Machine-learning estimates, not calculations

- HfO₂ (Pca2₁, No. 29), nearest-neighbor Mnᵢ–Lu_{Hf} pair: ML-HSE (remark: shallow levels aren't counted) E(2+/+) - E_VBM 2.33 eV
- rutile GeO₂ (P4₂/mnm, No. 136), nearest-neighbor Liᵢ–V_{Ge} pair: estimated HSE (remark: shallow levels aren't counted) E_CBM - E(2−/3−) 2.23 eV
- β-Si₃N₄ (P6₃/m, No. 176), nearest-neighbor Y_{Si}–Si_{N} pair: ML-predicted HSE Eb (positive = bound) for (Si_{N}-Y_{Si})•• from Si_{N}•• + Y_{Si}× 3.58 eV
- ZnTe, nearest-neighbor V_{Zn}–Ti_{Zn} pair: ML-predicted HSE (remark: shallow levels aren't counted) E(−/2−) - E_VBM 1.46 eV